Learned estimates of DFT results for real and hypothetical materials (not calculations).

Formula & Functional & Remark & Formation energy [eV per atom] \\
\hline
amorphous YBO$_{x}$N$_{y}$ (Y:B = 68:32, O:N = 36:64) & ML-r²SCAN+rVV10 & a learned potential made the glass & -2.26 \\
amorphous Ti$_{0.77}$Sr$_{0.09}$Al$_{0.08}$Zr$_{0.06}$O$_{1.87}$ & ML-r²SCAN+rVV10 & a learned potential made the glass & -3.35 \\
amorphous SrAlLaO$_{x}$N$_{y}$ (Sr:Al:La = 69:26:5, O:N = 70:30) & ML-r²SCAN+rVV10 & a learned potential made the glass & -2.43 \\
amorphous W65Pd20Pt15 & ML-r²SCAN & a learned potential made the glass & 0.24 \\
amorphous Al65Ag24B11 oxynitride with 50% N & ML-r²SCAN+rVV10 & a learned potential made the glass & -1.78 \\
amorphous W$_{0.52}$B$_{0.39}$Al$_{0.09}$O$_{2.28}$ & ML-r²SCAN+rVV10 & a learned potential made the glass & -2.36 \\
amorphous SiPO$_{x}$N$_{y}$ (Si:P = 61:39, O:N = 78:22) & ML-r²SCAN+rVV10 & a learned potential made the glass & -2.28 \\
amorphous Ga$_{0.5}$Sn$_{0.39}$Ge$_{0.11}$O$_{1.75}$ & ML-r²SCAN+rVV10 & a learned potential made the glass & -1.85 \\
amorphous Ti$_{0.78}$Nb$_{0.22}$O$_{2.11}$ & ML-r²SCAN+rVV10 & a learned potential made the glass & -3.19 \\
amorphous Mg61Nb39 oxide & ML-r²SCAN+rVV10 & a learned potential made the glass & -2.93 \\
amorphous Sb$_{5}$Si$_{19}$Ta$_{22}$Te$_{54}$ & ML-r²SCAN+rVV10 & a learned potential made the glass & -0.16 \\
amorphous Hf$_{19}$S$_{23}$Te$_{58}$ & ML-r²SCAN+rVV10 & a learned potential made the glass & -0.48 \\
amorphous B59Ca41 oxide & ML-r²SCAN+rVV10 & a learned potential made the glass & -2.93 \\
amorphous Hf$_{0.71}$Y$_{0.18}$Al$_{0.11}$O$_{1.855}$ & ML-r²SCAN+rVV10 & a learned potential made the glass & -3.72 \\
amorphous W60Ge40 & ML-r²SCAN & a learned potential made the glass & 0.38 \\
amorphous N68H32 at 1.595 g/cm³ & ML-r²SCAN+rVV10 & a learned potential made the glass & -0.12 \\
amorphous Bi75La25 oxide & ML-r²SCAN+rVV10 & a learned potential made the glass & -1.88 \\
amorphous SiBO$_{x}$N$_{y}$ (Si:B = 84:16, O:N = 36:64) & ML-r²SCAN+rVV10 & a learned potential made the glass & -1.60 \\
B$_{27}$Fe$_{63}$Ta$_{10}$ glass & ML-r²SCAN & a learned potential made the glass & -0.02 \\
amorphous Si56B40Ca4 oxide & ML-r²SCAN+rVV10 & a learned potential made the glass & -2.83 \\
amorphous S$_{29}$Sb$_{35}$Se$_{36}$ & ML-r²SCAN+rVV10 & a learned potential made the glass & -0.17 \\
amorphous B–C–N–H (45 at.% B, 27 at.% C, 21 at.% N and 7 at.% H, density 3.148 g/cm³) & ML-r²SCAN+rVV10 & a learned potential made the glass & -0.06 \\
amorphous Se$_{31}$Te$_{46}$Zr$_{23}$ & ML-r²SCAN+rVV10 & a learned potential made the glass & -0.57 \\
amorphous Hf56Mg44 oxide & ML-r²SCAN+rVV10 & a learned potential made the glass & -3.45 \\
Fe$_{67}$Ni$_{18}$Ta$_{15}$ glass & ML-r²SCAN & a learned potential made the glass & 0.09 \\
amorphous Zr$_{0.55}$Si$_{0.37}$Ta$_{0.08}$O$_{2.04}$ & ML-r²SCAN+rVV10 & a learned potential made the glass & -3.32 \\
amorphous Si88B12 oxynitride with 71% N & ML-r²SCAN+rVV10 & a learned potential made the glass & -1.49 \\
Ag$_{6}$Ba$_{67}$Ge$_{27}$ glass & ML-r²SCAN+rVV10 & a learned potential made the glass & -0.38 \\
amorphous In$_{0.42}$W$_{0.39}$Sn$_{0.19}$O$_{2.18}$ & ML-r²SCAN+rVV10 & a learned potential made the glass & -2.01 \\
a-In2O3-SnO2-Al2O3 (31.5 mol% In2O3 and 8.4 mol% Al2O3, balance SnO2) & ML-r²SCAN+rVV10 & a learned potential made the glass & -1.93 \\
amorphous Hf$_{0.46}$Al$_{0.36}$Ta$_{0.18}$O$_{1.91}$ & ML-r²SCAN+rVV10 & a learned potential made the glass & -3.42 \\
amorphous H$_{33}$O$_{10}$Sn$_{57}$ (density 1.798 g/cm³) & ML-r²SCAN+rVV10 & a learned potential made the glass & -0.09 \\